ML estimates for known or invented materials (not simulated directly).

[ML-DFT (r2SCAN)] Cs3La(OH)6 in R-3c: distance to the next conduction band = 0.78 eV